film of Re(0001) on Zr-terminated orthorhombic perovskite-type SrZrO₃(010) by ML-r2SCAN+rVV10 (remark: this method failed a lab check) => reversible work per unit area to separate the interface into two free surfaces 1.6 J/m^2
ScInW2O8 in P-3m1 by ML-r2SCAN+U (remark: without LO-TO splitting) => top zone-centre optical mode 1017 cm^-1
amorphous In51Sn35W14 oxide by ML-r2SCAN with HSE06's shift (remark: a learned potential made the glass; this method failed a lab check) => predicted Tauc gap 3.0 eV
AuSi₂As₄ in I4̄2m, No. 121, neutral As vacancy defect, arsenic-rich environment by ML-r2SCAN meta-GGA => E_form 0.7 eV
YSc₂Al₆Fe₄B₆ in R3̄, No. 148 by ML-r2SCAN meta-GGA => modulus of rigidity 110 GPa
Zr₂Al₆In₂Cu₄Rh₃ in P4/mmm, No. 123, neutral Al vacancy defect, aluminum-rich environment by ML-r2SCAN meta-GGA => E_form 2.1 eV
AlSb(001) contacted by IrSn₂ by ML-r2SCAN meta-GGA => interface energy E_int 0.6 J/m^2
In₀.₃₁₂₅Al₀.₆₈₇₅As₀.₇₅P₀.₂₅/In₀.₁₂₅Ga₀.₈₇₅As₀.₂₅P₀.₇₅ on In₀.₇₅Al₀.₂₅As(001) by ML-HSE06 with spin–orbit coupling (remark: this method failed a lab check) => hole barrier from the first layer into the second layer -0.3 eV